Pt(Fe) alloy at 550 K / ML-DFT-r2SCAN / ΔG_seg (bulk → GB) 0.1 eV
Sr0.5Pb0.5HfO3/PbZrO3 heterojunction grown on LaAlO3(001) / an ML model of a dielectric-dependent hybrid + SOC (remark: this method failed a lab check) / valence-band offset (first layer minus the second layer) 0.1 eV
SrGa4O7(100)/W2B(001) interface / ML-r2SCAN+rVV10 (remark: this method failed a lab check) / work of separation W_sep 3.2 J m⁻²
amorphous Al73Ag20Nb7 oxide / ML-r2SCAN+rVV10 (remark: a learned potential made the glass) / elastic modulus 126 GPa
Mo3Bi in I-42m / ML-DFT-r2SCAN / intrinsic resistivity at 300 K 83 μΩ·cm
yttrium chromium arsenide (YCr2As3) in Cmcm / ML-DFT-r2SCAN / intrinsic resistivity at 300 K 81 μΩ·cm
GaAs0.8125Sb0.1875/In0.5625Al0.4375As0.3125P0.6875 heterojunction grown on GaSb(001) / ML-HSE06 + SOC (remark: this method failed a lab check) / valence-band offset (first layer minus the second layer) 0.6 eV
Ba3Ca3Sn2F4 in Pc / ML-r2SCAN+U / E_form -2.5 eV/atom
scandium hafnium zirconium arsenide (ScHf2ZrAs4) in P2/m, (0 0 1) slab / ML-DFT-r2SCAN / γ_surf 1.3 J m⁻²
SbSi2TeZr2 in P21/m / ML-DFT-r2SCAN / E_form -0.8 eV/atom
S-ended Ti2SC(0001) with a Sb(0001) overlayer / ML-r2SCAN+rVV10 (remark: this method failed a lab check) / work of separation W_sep 0.6 J m⁻²
Ru(N) alloy at 800 K / ML-DFT-r2SCAN / ΔG_seg (bulk → GB) -1.1 eV
C2/m Al2O3(100) on Pm-3m BaSnO3(110) / ML-r2SCAN+rVV10 with HSE06 band edges / valence-band offset (film minus the substrate) 0.7 eV
ordered Mg0.6Cd0.4Se in I-4m2 / ML-r2SCAN+rVV10 / E_form -1.2 eV/atom
sodium magnesium tin sulfide (Na2MgSnS4) in I-4 / ML-DFT-r2SCAN / low-frequency dielectric constant 7
ordered Ba1.5Ca3.5Zn7F24 in R3c, (11-23) slab / ML-DFT-r2SCAN / ionization potential (IP) 7.5 eV
TiN(001) on WO3(001) (monoclinic tungsten trioxide structure) / ML-r2SCAN+rVV10 with HSE06 band edges / n-type SBH 0.1 eV
InGa2S4 in P1, (100) surface / ML-r2SCAN+rVV10 / ionization potential (IP) 6.3 eV
Pu7O12 in R-3 / ML-DFT-HSE06 / estimated bandgap energy 0.0 eV
a-Hf0.6Si0.4O1.106N0.596 / ML-r2SCAN+rVV10 (remark: a learned potential made the glass) / gravimetric density 7.2 g/cm^3
La-Hf-Zr-Ir compound LaHfZrIr2 in I-4m2 / ML-DFT-r2SCAN / shear modulus μ 29 GPa
single-layer Sb2Te3 on an As(01-12) electrode / ML-r2SCAN+rVV10 with HSE06 band edges (remark: this method failed a lab check) / n-type SBH 0.0 eV
a-Al17Si46O5H32 (2.040 g/cm3) / ML-r2SCAN+rVV10 (remark: a learned potential made the glass) / elastic modulus 75 GPa
CuLiO2Se2Sm2 in P-4m2 / ML-DFT-r2SCAN / bulk modulus 80 GPa